Calculated results with some random noise added

rutile SnO2, Ti(i) [+3], unpaired electrons: 1 | approximate r2SCAN (remark: At the lowest form or the saddle a carrier is only weakly bound, and spreads over much of the supercell) | kinetic barrier to long-range diffusion (along [0 0 1]): 0.6 eV
zinc-blende AlAs, Zn_int^0 | approximate HSE06 | hopping barrier for long-range diffusion (in all three dimensions): 0.95 eV
α-quartz SiO2, S_O + V_O complex in the +2 charge state | approximate r2SCAN (remark: r2SCAN's barrier changed by +0.54 eV from the smaller supercell to the larger, so it may not be converged in the cell's size; The r2SCAN search in 72 sites also met a path whose top is at only about 2.7 eV; The lowest form's or the saddle's largest moves, in the smaller cell and then in HSE06, add up to over 0.8 Å, so HSE06's value is less sure) | hopping barrier for long-range diffusion (in all three dimensions): 3.68 eV
HfO2, Mn atom at an interstitial site [+3], polar orthorhombic, unpaired electrons: 4 | approximate HSE06 (remark: r2SCAN's barrier changed by +0.44 eV from the smaller supercell to the larger, so it may not be converged in the cell's size) | long-range migration barrier (along [0 0 1]): 2.63 eV
LiTaO3 [R3c], Be migration by the interstitial mechanism, rhombohedral, charge +2 | approximate r2SCAN | migration enthalpy (within the (0 0 1) plane): 0.32 eV
In0.5Ga0.5As, with In and Ga in alternate (001) planes (the real alloy is mostly random), Mo_i with charge +2, unpaired electrons: 2 | approximate r2SCAN (remark: The search reached its limit of time before it had tried every likely hop, so a lower path is likelier than usual; If the spin changes on the way, to 4 unpaired electrons, the barrier in r2SCAN could be as low as 0.62 eV; If the spin changes on the way, to 4 unpaired electrons, the barrier in HSE06 could be as low as 0.62 eV) | diffusion barrier (within the (0 0 1) plane): 0.77 eV
Ga2O3, K interstitial [+1], β-phase | approximate r2SCAN | migration energy (along [0 1 0]): 0 eV
rhombohedral YOF, -1 state of interstitial P | approximate HSE06 | diffusion barrier (in all three dimensions): 1.23 eV